Formula  Symmetry  Functional  Refractive index at a wavelength of 589 nm
VSbTeBr₃Cl₉  R-3  ML-r²SCAN+rVV10 shifted to the HSE06 gap  2.3
Cs₂Hg₂Te₂S  C2/m  ML-r²SCAN+rVV10 shifted to the HSE06 gap  3.0
SrCaSiO₄  P2₁/m  ML-r²SCAN shifted to the HSE06 gap  1.7
Se₄H₆S₆O₃  C2/c  ML-r²SCAN+rVV10 shifted to the HSE06 gap  2.4
Ag₅(PO₄)F₂  R3c  ML-r²SCAN shifted to the HSE06 gap + SOC  2.1
Rb₂LiAl₃Br₁₂  R-3m  ML-r²SCAN shifted to the HSE06 gap  1.8
Ac₃TiBi₃S₆O₅  I4/mmm  ML-r²SCAN+rVV10 shifted to the HSE06 gap  3.5
MgNb₂O₄  P-1  ML-r²SCAN+U shifted to the HSE06 gap  3.4
NiAs2O6  P-1  ML-r²SCAN+U shifted to the HSE06 gap  2.0
Cs₂SrZn₂O₄  C2/m  ML-r²SCAN shifted to the HSE06 gap  1.9
AgSiTe  R-3m  ML-r²SCAN+rVV10 shifted to the HSE06 gap  3.8
C₅H₆N₃Cl  P-1  ML-r²SCAN+rVV10 shifted to the HSE06 gap  1.9
TeO₃  P-1  ML-r²SCAN shifted to the HSE06 gap  2.0
Ba₄RhAsBr₂  P2/m  ML-r²SCAN+rVV10 shifted to the HSE06 gap  3.5
K3Mg3RhSe8  R-3m  ML-r²SCAN shifted to the HSE06 gap  2.7
Cs₂Sc₂PaSe₆  C2/m  ML-r²SCAN+rVV10 shifted to the HSE06 gap  2.4
SrLaAgTe₂S  P-1  ML-r²SCAN+rVV10 shifted to the HSE06 gap  3.1
Sr₂VN₃  Cmce  ML-r²SCAN shifted to the HSE06 gap  2.7
Ba₂SrTe₃  Immm  ML-r²SCAN shifted to the HSE06 gap  2.5
CdB₂O₄  I4₁22  ML-r²SCAN+U shifted to the HSE06 gap  1.8
Ba₂Al₂₅AsO₄₂  P-1  ML-r²SCAN shifted to the HSE06 gap  1.7
K₃Mn₈Mo₃F₂₆  C2  ML-r²SCAN+U shifted to the HSE06 gap  1.5
Zn2Lu2O5  R3m  ML-r²SCAN shifted to the HSE06 gap  1.9
YSn₂NbO₈  I-4m2  ML-r²SCAN shifted to the HSE06 gap  2.1